Values estimated by a neural network for possibly hypothetical materials (not first-principles results)

ML-r2SCAN+rVV10 run on Td-WTe2/1L-BiOI contact finished: W_ad (unrelaxed) = 0.21 J/m²
ML-r2SCAN+rVV10 run on film of ZnGeN2 (010) on Sc2O3 (110) (remark: this method failed a lab check) finished: W_sep = 1.76 J/m²
ML-r2SCAN run on Y3Mg2Tl in P-3m1 finished: predicted band gap = 0.00 eV
ML-r2SCAN run on NbPd3Zn2 in P4/mmm, #123, (1 1 0) surface finished: surface formation energy = 1.76 J/m²
ML-r2SCAN and r2SCAN+rVV10 run on ZnGaScTeSe3 in P1, #1 finished: high-frequency dielectric constant = 7.20
ML-r2SCAN+U run on Ni7Fe22O40 in P2, #3 finished: shear modulus = 77 GPa
ML-r2SCAN+rVV10 run on a-Si0.51La0.49O1.108N0.431 (remark: a learned potential made the glass) finished: ΔE_form = -2.86 eV atom⁻¹
ML-r2SCAN, quasi-harmonic to first order run on Sc2Ti2AlB4C5 in P-4m2, #115 finished: α_V/3 at room temperature (r2SCAN) = 6.1 10⁻⁶/K
ML-r2SCAN run on YMgAu2Si2 in P-6m2, #187 finished: E_f = -0.63 eV atom⁻¹
an ML model of a dielectric-dependent hybrid+SOC run on β-Al0.25In0.5Ga1.25O3/β-(Al0.75In0.25)2O3 heterojunction, coherently strained to (−201)-oriented β-Al0.25In0.25Ga1.5O3 (remark: this method failed a lab check) finished: VBO (β-Al0.25In0.5Ga1.25O3 relative to β-Al1.5In0.5O3) = 0.44 eV
ML-r2SCAN run on Nd2MoN3 in Immm, #71 finished: E_f = -1.27 eV atom⁻¹
ML-r2SCAN+rVV10 with HSE06 band edges run on ZrC (100)/1L-SnSe2 contact (remark: this method failed a lab check) finished: Schottky barrier Φ_n = 0.02 eV
ML-HSE06 run on CuGaS2 (copper gallium disulfide) in I4/mcm, #140 finished: high-frequency dielectric constant = 6.41
ML-r2SCAN run on H-terminated diamond (110) contacted by Ni2Ge finished: areal energy density of the interface = 0.49 J/m²
ML-HSE06 run on Li4TaH9 in R3, #146 finished: predicted band gap = 4.59 eV
ML-r2SCAN run on K4Sc2GaFeO8 in P-3m1, (0001) surface, from the bulk band edges finished: ionization energy = 1.97 eV